Machine-learning estimates for possibly hypothetical materials (not calculations)

[ML-r2SCAN with HSE06 band edges] CaSe2Sn (#63), Sn antisite on the Ca site (Sn_Ca), growth conditions most conducive to defect formation (remark: further charges may be stable): formation energy ΔEf with the Fermi level at the center of the bandgap = 0.1 eV
[ML-r2SCAN+rVV10] MnWS4 (P-1): average electron effective mass = 1.6 m0